# Learned estimates of DFT results for known or invented materials

When amorphous Ga2O3-SiO2 (48.5 mol% SiO2, balance Ga2O3) is calculated with ML-DFT-r2SCAN (remark: a learned potential made the glass), the ε(0) is 8.2.

When BeSiN2(010) (Pna21) grown on ErAuSn(110) (F-43m) is calculated with ML-r²SCAN+rVV10 (remark: this method failed a lab check), the work of separation is 1.68 J m⁻².